Formula & Space group & System & Method & Remark & ε(-/0) − E$_{v}$ [eV] \\
\hline
ZnCa$_{4}$Si$_{2}$N$_{6}$ & No. 70 & nitrogen vacancy defect (Vac$_\text{N}$) & ML-DD-RSH-CAM & further charges may be stable & 3.52 \\
In7AlP8 & F-43m & Si on P's site & ML-r²SCAN+rVV10 with HSE06 band edges & further charges may be stable & 0.20 \\
Cd$_{2}$Ge$_{2}$AsP$_{3}$ & No. 7 & carbon at the arsenic position (C$_\text{As}$) & ML-r²SCAN with HSE06 band edges & further charges may be stable & 0.00 \\
Ag2BeSnSe4 & I-4 & Ag vacancy & ML-hybrid DFT (HSE06) & further charges may be stable & 0.04 \\
Al$_{4}$Gd$_{2}$O$_{9}$ & No. 55 & lead at the gadolinium position (Pb$_\text{Gd}$) & ML-DD-RSH-CAM & further charges may be stable & 2.71 \\
CdAg$_{2}$GeSe$_{4}$ & No. 121 & cobalt at the germanium position (Co$_\text{Ge}$) & ML-hybrid DFT (HSE06) & further charges may be stable & 0.20 \\
In$_{2}$AgAsSe$_{2}$ & No. 119 & silver-on-indium antisite defect (Ag$_\text{In}$) & ML-hybrid DFT (HSE06) & further charges may be stable & 0.19 \\
AlBa$_{3}$Sb$_{3}$ & No. 64 & sodium at the barium position (Na$_\text{Ba}$) & ML-hybrid DFT (HSE06) & further charges may be stable & 0.04 \\
InBiBa$_{2}$Se$_{5}$ & No. 9 & antimony at the bismuth position (Sb$_\text{Bi}$) & ML-hybrid DFT (HSE06) & further charges may be stable & 1.63 \\
SnMgNa$_{2}$Se$_{3}$S & No. 8 & oxygen at the tin position (O$_\text{Sn}$) & ML-hybrid DFT (HSE06) & further charges may be stable & 1.65 \\
SiSeS & P21/c & As on Se's site & ML-DD-RSH-CAM & further charges may be stable & 2.36 \\
MoSe2 & P63/mmc & Ni on Mo's site & ML-r²SCAN+rVV10 with HSE06 band edges & further charges may be stable & 0.68 \\
Zn$_{2}$HgSe$_{3}$ & No. 9 & lithium at the mercury position (Li$_\text{Hg}$) & ML-hybrid DFT (HSE06) & further charges may be stable & 0.01 \\
Ni$_{2}$Ge$_{3}$O$_{8}$ & No. 12 & oxygen self-interstitial (O$_\text{i}$) & ML-hybrid DFT (HSE06) & further charges may be stable & 2.99 \\
CdZn3Se4 & P-4m2 & Li on Cd's site & ML-r²SCAN+rVV10 with HSE06 band edges & further charges may be stable & 0.11 \\
BeGeAs2 & I-42d & Ni on Ge's site & ML-r²SCAN with HSE06 band edges & further charges may be stable & 0.35 \\